ML-r²SCAN with HSE06 band edges predicts that In on Au's site in AuIn2PS2 (space group P4mm) (in the growth that favours it most) (remark: further charges may be stable) has a formation energy with Fermi level in mid gap of 0.5 eV.

ML-r²SCAN with HSE06 band edges predicts that La on Ca's site in Ca5Bi6O14 (space group Cmc21) (in the growth that favours it most) (remark: further charges may be stable) has a formation energy with Fermi level in mid gap of -0.2 eV.

ML-r²SCAN with HSE06 band edges predicts that Pb on Bi's site in Bi2Si2O7 (space group C2/m) (in the growth that favours it most) (remark: further charges may be stable) has a formation energy with Fermi level in mid gap of -0.1 eV.

ML-r²SCAN with HSE06 band edges gives a Hᵢ center in In2 O6 Te1 (space group P321, #150) (in the growth limit that most favours this defect) (remark: further charges may be stable) a formation energy with Fermi level in mid gap of -0.6 eV.

ML-r²SCAN with HSE06 band edges gives a Cu_{Bi} center in Bi2 O3 (space group P2₁/c, #14) (in the growth limit that most favours this defect) (remark: further charges may be stable) a formation energy with Fermi level in mid gap of 0.9 eV.

an ML model of the study of a defect (r²SCAN, against HSE06's band edges) gives interstitial S in Sc2Te2S (space group C2/m) (remark: further charges may be stable) a defect's formation energy in mid-gap, under the growth that favours it of 1.7 eV.

ML-r²SCAN+rVV10 with HSE06 band edges predicts that vanadium replacing antimony in Au1 P3 S8 Sb1 Tm7 (space group P-1, #2) (in the growth limit that most favours this defect) (remark: further charges may be stable) has a formation energy with Fermi level in mid gap of 1.4 eV.

ML-r²SCAN+rVV10 with HSE06 band edges predicts that Te on Se's site in NaDySe2 (space group R-3m) (in the growth that favours it most) (remark: further charges may be stable) has a formation energy with Fermi level in mid gap of 0.3 eV.

ML-r²SCAN with HSE06 band edges predicts that a Zr_{Y} center in O4 Sr1 Y2 (space group Fd-3m, #227) (in the growth limit that most favours this defect) (remark: further charges may be stable) has a formation energy with Fermi level in mid gap of -1.3 eV.

an ML model of the study of a defect (r²SCAN, against HSE06's band edges, with one trapped carrier's self-interaction removed) predicts that a Liᵢ center in ordered Hf₀.₅Ti₀.₅O₂ (space group P2₁2₁2, #18) (remark: further charges may be stable) has a defect's formation energy in mid-gap, under the growth that favours it of -1.0 eV.

an ML model of the study of a defect (r²SCAN+rVV10, against HSE06's band edges) gives a Caᵢ center in Cd1 Hg2 Se3 (space group Cc, #9) (remark: further charges may be stable) a defect's formation energy in mid-gap, under the growth that favours it of 0.5 eV.

ML-r²SCAN with HSE06 band edges predicts that a W_{Al} center in monoclinic SrAl₂O₄ (in the growth limit that most favours this defect) (remark: further charges may be stable) has a formation energy with Fermi level in mid gap of 1.1 eV.

ML-r²SCAN+rVV10 with HSE06 band edges predicts that a Ba_{La} center in Ag1 Ca1 La1 Te3 (space group P2₁/m, #11) (in the growth limit that most favours this defect) (remark: further charges may be stable) has a formation energy with Fermi level in mid gap of 0.5 eV.

ML-r²SCAN+rVV10 with HSE06 band edges predicts that a Hf_{Y} center in Rb1 S2 Y1 (space group R-3m, #166) (in the growth limit that most favours this defect) (remark: further charges may be stable) has a formation energy with Fermi level in mid gap of -0.7 eV.

ML-r²SCAN+rVV10 with HSE06 band edges predicts that a V_{Mo} center in As1 Li1 Mo1 S1 (space group P6₃mc, #186) (in the growth limit that most favours this defect) (remark: further charges may be stable) has a formation energy with Fermi level in mid gap of 3.5 eV.

ML-r²SCAN+rVV10 with HSE06 band edges predicts that a Cuᵢ center in As2 Mg2 Sr1 (space group P-3m1, #164) (in the growth limit that most favours this defect) (remark: further charges may be stable) has a formation energy with Fermi level in mid gap of 1.2 eV.